Neither calculated nor measured, every value below is a machine-learned model's estimate of what the named method would find. Some random noise has been added.

For a film of Pd (111) on SnO2 (110) (rutile type) with 3.1e14 atoms/cm² of chromium at the interface (remark: not checked against measurements), the work of separation after relaxation expected from ML-estimated r2SCAN meta-GGA is about 1.7 J m-2.
For a system consisting of RuB2 (110) (ruthenium diboride type) coated with Pb (111), with hydrogen at a dose of 1.4e15 cm^-2 at the boundary (remark: this method has passed no lab check, and failed one on pairs that react), the ML-estimated r2SCAN+rVV10 impurity-modified work of separation is 0.5 J m-2.
According to ML-estimated r2SCAN+rVV10, the interfacial work of separation for Cu (001) bonded to NbC (110) (rock salt type) with 1.3e15 fluorine atoms per square centimetre in between (remark: this method has passed no lab check, and failed one on pairs that react) equals about 1.5 J m-2.
Method: ML-estimated r2SCAN meta-GGA; property: separation energy per unit area (after relaxation, impurity kept on the side that minimizes the energy); structure: an interface holding fluorine at an areal density of 14.0 nm^-2 between Rh (001) and Ti2N (111) (anti-rutile type) (remark: not checked against measurements); value: about 0.3 J m-2.
This section concerns the Bi (0001)/Mo-terminated MoB2 (0001) (rhombohedral MoB2 type) interface after the addition of an amount of fluorine equivalent to 1 ML (remark: this method has passed no lab check, and failed one on pairs that react), whose work of separation (relaxed, with the impurity staying on whichever surface gives the lower energy) in ML-estimated r2SCAN+rVV10 is about 0.94 J m-2.
If you need the relaxed separation energy per unit area for the CuAu (101)/YB6 (111) (calcium hexaboride type) interface after the addition of titanium impurities at 7.8e14 cm⁻² (remark: this method has passed no lab check, and failed one on pairs that react), ML-estimated r2SCAN+rVV10 gives 3.9 J m-2.
The short answer is that the ML-estimated r2SCAN meta-GGA relaxed adhesion energy (work per area to split the interface, minimized over which surface keeps the impurity) for Pd (001) on HfO2 (210) (polar orthorhombic hafnia structure) with boron at a coverage of 0.56 ML between them (remark: not checked against measurements) is 0.9 J m-2.
Next is CuZn (110) on TaN (001) (rock salt structure) with titanium at 5.2 atoms per nm² trapped beneath the film (remark: not checked against measurements), where ML-estimated r2SCAN meta-GGA puts the impurity-modified work of separation at 2.6 J m-2.
Entry for the Sn (100)/Mo-terminated Mo2B (001) (CuAl2 type) junction incorporating 3.8e14 oxygen atoms per square centimetre (remark: this method has passed no lab check, and failed one on pairs that react): ML-estimated r2SCAN+rVV10 relaxed interfacial work of separation = 1.7 J m-2.
The ML-estimated r2SCAN+rVV10 data give the work of separation for a film of Ag (001) on WSi2 (001) (molybdenum disilicide type) with 7.6 nitrogen atoms per square nanometre at the interface (remark: this method has passed no lab check, and failed one on pairs that react) as 1.8 J m-2.
Applied to Pb (111) on B-terminated TaB2 (0001) (aluminium diboride type) with a sheet density of 1.2e15 oxygen atoms per cm² where the two meet (remark: this method has passed no lab check, and failed one on pairs that react), ML-estimated r2SCAN+rVV10 gives the work of separation (relaxed separated slabs minus the joined interface, per unit area, with the impurity on its preferred side) as 1.3 J m-2.
Result for Na (110) on ZrO2 (111) (baddeleyite structure) with nitrogen at a dose of 1.4e15 cm^-2 between them (remark: not checked against measurements), ML-estimated r2SCAN meta-GGA level, relaxed work of adhesion: 0.7 J m-2.
